crystal	symmetry	case	functional	50% quantile of the κ$_L$-weighted phonon frequency distribution [cm-1]
double perovskite Sr$_2$DyNbO$_6$	-	at 300 K	ML-DFT-r2SCAN	57.3
ErGaO$_3$	P2/c	at 300 K	ML-DFT-r2SCAN	53.1
inverse perovskite Sr$_3$GeO	Pnma	at 300 K	ML-r2SCAN+rVV10	58.8
HgCdSSe	R3m	at 300 K	ML-r2SCAN+rVV10	50.0
CaI2	P-62m	at 300 K	ML-r2SCAN+rVV10	29.7
Ga$_3$BiO$_7$	P$\bar{1}$	at 300 K	ML-DFT-r2SCAN	54.8
CsYTe$_2$	R$\bar{3}$m	at 300 K	ML-r2SCAN+rVV10	44.1
NaErW$_2$O$_8$	P2/c	at 300 K	ML-DFT-r2SCAN	53.0